Values estimated by a neural network for known or invented materials:

[ML-DFT (r2SCAN)] Ca₄BiNb₉O₁₈ (I4/mmm, #139): formation energy = -2.7 eV/atom
[ML-DFT (r2SCAN)] Ba₂LuIrO₆ (P-3m1, #164): formation energy = -2.6 eV/atom
[ML-r2SCAN+U] Sr₂AgNi₂V₃O₁₂ (P2₁/c, #14): formation energy = -2.3 eV/atom
[ML-r2SCAN+rVV10] Cs₆In₆B₈AsN₉ (P1, #1): formation energy = -0.9 eV/atom
[ML-r2SCAN+U] Ca₂W₂O₇ (I4₁/a, #88): formation energy = -2.7 eV/atom
[ML-r2SCAN+rVV10] C₂₃H₁₄O (P-1, #2): formation energy = 0.0 eV/atom
[ML-DFT (r2SCAN)] YZr₂Cl₃N₃ (Pmmn, #59): formation energy = -2.0 eV/atom
[ML-DFT (r2SCAN)] RaBe₂Si₂O₇ (Pmn2₁, #31): formation energy = -3.1 eV/atom
[ML-DFT (r2SCAN)] YPdCuGe₂ (I-4m2, #119): formation energy = -0.7 eV/atom
[ML-r2SCAN+rVV10] Mg₄SnGe₃Sb₈ (P-4m2, #115): formation energy = -0.1 eV/atom
[ML-DFT (r2SCAN)] Sr2Ca3Zr5Nb5Re5 (R3m): formation energy = -0.1 eV/atom
[ML-DFT (r2SCAN)] Hf₂SbAsRuO₈ (P-1, #2): formation energy = -2.3 eV/atom